{"formula": "Al0.0625Ga0.9375As0.125Sb0.875/AlSb interface, strained to InAs0.6875Sb0.3125 (001)", "xc": "ML-HSE06 with spin–orbit coupling", "remark": "this method failed a lab check", "VBO (Al0.0625Ga0.9375As0.125Sb0.875 − AlSb) [eV]": 0.5}
{"formula": "InxAl1−xAs (x = 0.5625)/GaAs1−xPx (x = 0.125) interface, strained to InP (001)", "xc": "ML-HSE06 with spin–orbit coupling", "remark": "this method failed a lab check", "VBO (In0.5625Al0.4375As − GaAs0.875P0.125) [eV]": -0.4}
{"formula": "InP/In0.125Al0.4375Ga0.4375Sb interface, strained to Zn0.75Cd0.25Se (001)", "xc": "ML-HSE06 with spin–orbit coupling", "remark": "this method failed a lab check", "VBO (InP − In0.125Al0.4375Ga0.4375Sb) [eV]": -1.3}
{"formula": "In0.125Ga0.875As0.1875Sb0.8125/InAs1−xPx (x = 0.75) interface, strained to GaSb (110)", "xc": "ML-HSE06 with spin–orbit coupling", "remark": "this method failed a lab check", "VBO (In0.125Ga0.875As0.1875Sb0.8125 − InAs0.25P0.75) [eV]": 0.7}
{"formula": "AlSb/Zn0.125Mg0.875Se on InP(001)", "xc": "ML-HSE06 with spin–orbit coupling", "remark": "this method failed a lab check", "VBO (AlSb − Zn0.125Mg0.875Se) [eV]": 2.3}
{"formula": "Al0.875Ga0.125N/In0.0625Al0.375Ga0.5625N on GaN(0001)", "xc": "ML-HSE06 with spin–orbit coupling", "remark": "this method failed a lab check", "VBO (Al0.875Ga0.125N − In0.0625Al0.375Ga0.5625N) [eV]": -0.3}
{"formula": "In0.25Ga0.75As0.3125Sb0.6875/In0.375Ga0.625Sb on Al0.125Ga0.875Sb(001)", "xc": "ML-HSE06 with spin–orbit coupling", "remark": "this method failed a lab check", "VBO (In0.25Ga0.75As0.3125Sb0.6875 − In0.375Ga0.625Sb) [eV]": -0.2}
{"formula": "InxAl1−xAs (x = 0.125)/Al0.1875Ga0.8125As0.9375Sb0.0625 interface, strained to AlAs0.875Sb0.125 (110)", "xc": "ML-HSE06 with spin–orbit coupling", "remark": "this method failed a lab check", "VBO (In0.125Al0.875As − Al0.1875Ga0.8125As0.9375Sb0.0625) [eV]": -0.5}
{"formula": "ZnO/InxGa1−xN (x = 0.1875) interface, strained to In0.0625Ga0.9375N (0001)", "xc": "ML-HSE06 with spin–orbit coupling", "remark": "this method failed a lab check", "VBO (ZnO − In0.1875Ga0.8125N) [eV]": -0.1}
{"formula": "InxAl1−xAs (x = 0.1875)/GaAs interface, strained to GaP (001)", "xc": "ML-HSE06 with spin–orbit coupling", "remark": "this method failed a lab check", "VBO (In0.1875Al0.8125As − GaAs) [eV]": -0.4}
{"formula": "InAs0.625P0.375/Al0.875Ga0.125As0.6875Sb0.3125 on InP(001)", "xc": "ML-HSE06 with spin–orbit coupling", "remark": "this method failed a lab check", "VBO (InAs0.625P0.375 − Al0.875Ga0.125As0.6875Sb0.3125) [eV]": 0.0}
{"formula": "Al0.8125Ga0.1875As0.625Sb0.375/MgSe1−xTex (x = 0.125) interface, strained to InP (001)", "xc": "ML-HSE06 with spin–orbit coupling", "remark": "this method failed a lab check", "VBO (Al0.8125Ga0.1875As0.625Sb0.375 − MgSe0.875Te0.125) [eV]": 1.6}